However they are worded, all statements below give machine-learned estimates of the named method's results, not calculations or measurements. Some random noise has been added.

Going by ML-r2SCAN+rVV10, the relaxed work of separation for Ga (010) bonded to MgF2 (100) with Cl at a coverage of 0.82 ML in between (remark: this method failed a lab check: a work of adhesion's change between two substrates) should be 0.4 J/m2.
At the ML-DFT-r2SCAN level, the work of separation (relaxed separated slabs minus the joined interface, per unit area, with the impurity on its preferred side) for Co (0001) on MgWO4 (010) with 0.77 ML of Cl trapped beneath the film (remark: not checked against measurements) is 0.1 J/m2.
In the ML-DFT-r2SCAN description of the Cu (001)/Ti-terminated TiB2 (0001) junction incorporating C at a coverage of 0.17 ML (remark: not checked against measurements), the interfacial work of separation is 3.8 J/m2.
Using ML-r2SCAN+rVV10, we find that the work of separation after relaxation for Ru (0001) on baddeleyite-structured HfO2 (111) with an amount of P equivalent to 0.81 ML where the two meet (remark: this method failed a lab check: a work of adhesion's change between two substrates) is 0.9 J/m2.
For the work of separation after relaxation of In (101) on baddeleyite-structured ZrO2 (111) with 12.8 atoms of B per square nanometre where the two meet (remark: this method failed a lab check: a work of adhesion's change between two substrates), ML-r2SCAN+rVV10 yields about 0.72 J/m2.
For an overlayer of Rh (111) on ZnO (10-10) with P at a dose of 1.1e15 cm^-2 at the buried interface (remark: not checked against measurements), ML-DFT-r2SCAN gives the relaxed work of separation (cost per unit area of detaching the film, with the impurity on the more favourable face) as about 0.61 J/m2.
With the ML-r2SCAN+rVV10 functional, the relaxed adhesion energy (work per area to split the interface, minimized over which surface keeps the impurity) for an interface holding C at 9.3 atoms per nm² between Cu (111) and Sr2TiO4 (001) (remark: this method failed a lab check: a work of adhesion's change between two substrates) works out to about 1.0 J/m2.
The value we adopt for the ML-r2SCAN+rVV10 interfacial work of separation of the Ag (111)-on-B-terminated TiB2 (0001) interface carrying Si at an areal density of 7.2 nm^-2 (remark: this method has passed no lab check, and failed one on pairs that react) is 1.7 J/m2.
Within the ML-r2SCAN+rVV10 approximation, the relaxed adhesion energy (work per area to split the interface, minimized over which surface keeps the impurity) for the Pt (001)/Si2N2O (110) interface with 1/2 ML of B (remark: this method failed its lab check) takes the value 2.45 J/m2.
In the ML-DFT-r2SCAN description of Ag (111) on Ta-terminated ε-TaN-structured TaN (0001) with an amount of F equivalent to 3/4 ML trapped beneath the film (remark: not checked against measurements), the work of adhesion (energy per area to part the interface into relaxed surfaces, leaving the impurity where the energy is lower) is about 0.2 J/m2.
Q: What is the ML-DFT-r2SCAN relaxed work of separation for Hf-terminated SrHfO3 (010) coated with Re (0001), with an amount of Al equivalent to 0.20 ML at the boundary (remark: not checked against measurements)? A: about 1.48 J/m2.
Density functional theory with ML-r2SCAN+rVV10 puts the interfacial work of separation for the Ag (111)/baddeleyite-structured HfO2 (001) interface with 5.7 atoms of S per square nanometre (remark: this method failed a lab check: a work of adhesion's change between two substrates) at 0.34 J/m2.
The entry for Be (0001)/Ti-terminated TiB2 (0001) with an amount of N equivalent to 1/4 ML between film and substrate (remark: this method has passed no lab check, and failed one on pairs that react) records the ML-r2SCAN+rVV10 relaxed work of adhesion as 4.04 J/m2.
ML-DFT-r2SCAN | the Cu (001)/TaSi2 (0001) stack with 1.3e15 N atoms per square centimetre between the layers (remark: not checked against measurements) | impurity-modified work of separation | 1.3 J/m2
Note on Ag (111) bonded to Ti5Si3 (10-10) with 8.6 N atoms per square nanometre in between (remark: not checked against measurements): relaxed film-substrate work of separation with ML-DFT-r2SCAN is 1.10 J/m2.
